ML estimates (not calculations).

Q: What does ML-hybrid DFT (HSE06) give for orthorhombic Ca2MgP2 [#36]?
A: The electronic permittivity is 6.91.

Task: estimate the ML-DFT (r2SCAN) result for a neutral Cd-site vacancy in triclinic Na3CdSbO5 [#2] (cadmium-rich environment).
Answer: formation energy 5.41 eV

Task: estimate the ML-DFT (r2SCAN) result for amorphous Zn74As16Ge10 oxide (remark: a learned potential made the glass).
Answer: static dielectric constant 11.6

Q: What does ML-r2SCAN+rVV10 with HSE06 band edges give for the Na(110)–LiF(001) interface?
A: The electron barrier is 4.65 eV.

Task: estimate the ML-HSE06 with spin–orbit coupling result for GaAs0.0625Sb0.9375/InP on GaSb(001) (remark: this method failed a lab check).
Answer: electron barrier from the first layer into the second -0.33 eV

Task: estimate the ML-r2SCAN+rVV10 result for the (10-10) surface plane of hexagonal Er6AlBi2 [#189].
Answer: surface energy 1.07 J/m2

Q: What does ML-r2SCAN+rVV10 give for Na2S(111) on a NaCl(110) substrate (remark: this method failed a lab check)?
A: The work of separation is 0.41 J/m².

Q: What does ML-r2SCAN+rVV10 give for the (010) surface plane of orthorhombic Y5ZrN4 [#22]?
A: The surface energy is 1.34 J/m2.

Q: What does ML-r2SCAN+rVV10 give for monoclinic K2NaRe2Hg2Br13 [#8]?
A: The bulk modulus is 14.0 GPa.

Q: What does ML-hybrid DFT (HSE06) give for C7H5CdN3S2 [P21/c]?
A: The electronic permittivity is 3.19.

Task: estimate the ML-DFT (r2SCAN) result for the NiGa/AlGaN2(000-1) metal-semiconductor junction.
Answer: interface energy 1.73 J/m²

Q: What does an ML model of a dielectric-dependent hybrid with spin–orbit coupling give for the β-Ga2O3/β-Al1.5In0.5O3 heterojunction, coherently strained to (010)-oriented β-AlIn0.25Ga0.75O3 (remark: this method failed a lab check)?
A: The hole barrier from the first layer into the second is 0.23 eV.

Q: What does ML-r2SCAN+rVV10 give for a neutral Se-site vacancy in cubic Ca3YAsSe3 [#217] (selenium-rich environment)?
A: The formation energy is 5.09 eV.

Task: estimate the ML-r2SCAN+rVV10, from the Fermi surface result for HfTe3 [P21/m].
Answer: mean plasma frequency 3.65 eV

Q: What does ML-DFT (r2SCAN) give for the Pt_Ti + Ti_Pt antisite pair in cubic TiFePtZn [#216] (charge: 0)?
A: The energy to exchange two nearby atoms is 1.41 eV.

Q: What does ML-DFT (r2SCAN) give for a crystalline CuTa gate electrode on a-HfO2, with 4.5 interfacial O atoms per nm² (remark: a learned potential made the glass; this method failed a lab check)?
A: The effective work function is 4.18 eV.

Q: What does ML-HSE06 with spin-orbit coupling give for tetragonal CsScS2 [#122]?
A: The estimated band gap is 3.88 eV.

Task: estimate the ML-DFT (r2SCAN) result for the (001) surface plane of monoclinic MgB2O4 [#14].
Answer: ionization energy 7.12 eV

Q: What does ML-DFT (r2SCAN) give for the ZrNi3/Cd2SeTe(001) metal-semiconductor junction?
A: The interface energy is 0.69 J/m².

Task: estimate the ML-r2SCAN+rVV10 with HSE06 band edges result for LaZn5(0001) deposited on Si3Ge(110) [diamond structure (100)], coincidence cell 2 (remark: this method failed a lab check).
Answer: electron barrier 0.39 eV

Q: What does ML-DFT (r2SCAN) give for cubic Ca2HgZn [#225]?
A: The bulk modulus is 39.4 GPa.

Task: estimate the ML-DFT (r2SCAN) result for trigonal TiHfTh2C4 [#164].
Answer: formation energy -0.55 eV/atom

Task: estimate the ML-DFT (PBEsol) result for monoclinic Zr6PtAl2 [#14].
Answer: phonon-limited resistivity at 300 K 195 μΩ cm

Task: estimate the ML-DFT (r2SCAN) result for monoclinic Sc3Zn4Cu18Rh4 [#12].
Answer: shear modulus 53 GPa

Task: estimate the ML-DFT (r2SCAN) result for rhombohedral V2Ga [#166].
Answer: plasma frequency 2.92 eV

Task: estimate the ML-r2SCAN+rVV10 with HSE06 band edges result for Sn incorporated on the Sb sublattice in triclinic Sb2S3 [#2] (remark: further charges may be stable).
Answer: transition level above valence band (+1/0) 0.70 eV

Q: What does ML-r2SCAN+U give for ZnCo2SiO5 [C2/m] (remark: without LO-TO splitting)?
A: The highest zone-center phonon frequency is 954 cm-1.

Q: What does ML-r2SCAN+rVV10 give for monoclinic Rb2Na2P2Se6 [#12]?
A: The mean electron effective mass is 0.52 m_e.

Task: estimate the ML-hybrid DFT (HSE06) result for monoclinic TaSb3O8 [#7].
Answer: electronic permittivity 4.75

Task: estimate the ML-hybrid DFT (HSE06) result for triclinic Sc16Sn3Si9O47(O2) [#1].
Answer: estimated band gap 4.90 eV

Task: estimate the ML-DFT (r2SCAN) result for B–Al–O–N glass (27.4 at.% B, 18.3 at.% Al, 26.1 at.% O and 28.3 at.% N) (remark: a learned potential made the glass).
Answer: static dielectric constant 6.89

Q: What does an ML model of the study of adsorption in HSE06 (starting from r2SCAN's structures) give for the (101) surface of Sc3Rh2In [P4/mmm]?
A: The adsorption energy of H2O by HSE06 is -0.89 eV.